Estimates, from a fitted model

# ML-estimated volume per atom [Å³]; ML-estimated highest Γ-point phonon frequency [cm⁻¹]; ML-estimated shear modulus G [GPa]; ML-estimated Debye temperature [kelvins]; ML-estimated enthalpy of formation [eV per atom]
Ga<sub>3</sub>As<sub>1.84</sub>N<sub>1.16</sub>: 17.70 561 61 400 -0.40
Na4Zr2Ge3Se12: 26.2 325 12.4 190 -1.00
NbH<sub>2</sub>SeNF<sub>10</sub>: 13.44 1873 7.8 210 -2.01
Ho<sub>5</sub>Sb<sub>3</sub>: 26.9 179 38.8 220 -1.10
C<sub>3</sub>I<sub>3</sub>O<sub>3</sub>F<sub>4</sub>: 21.1 1863 4.92 140 -1.02
CaK<sub>2</sub>PO<sub>4</sub>F: 14.94 1089 28.1 410 -2.97
Ba<sub>3</sub>Ca<sub>3</sub>TeV<sub>2</sub>O<sub>14</sub>: 14.99 867 42.0 390 -2.88
MoC10N4Br4O2: 20.1 2434 5.2 170 0.12
Cr<sub>2</sub>Si<sub>3</sub>Cu<sub>3</sub>O<sub>12</sub> (Ia-3d): 9.79 958 82 620 -2.28
Ca<sub>3</sub>Ge<sub>3</sub>Bi<sub>2</sub>O<sub>12</sub>: 14.14 826 37.0 360 -2.26
ClGd0.4OTb0.6: 17.18 521 43.5 320 -3.43
Cu<sub>2</sub>HoMnO<sub>5</sub>: 10.98 678 63 430 -2.04
BaPdF6 (R-3): 14.24 588 20.9 260 -2.54
Ir<sub>3</sub>Gd<sub>5</sub>: 23.5 172 29.5 180 -0.69
Sn<sub>4</sub>BaK<sub>2</sub>Cl<sub>12</sub>: 28.9 255 9.7 180 -1.65
AlErP2: 21.5 413 40.7 350 -1.18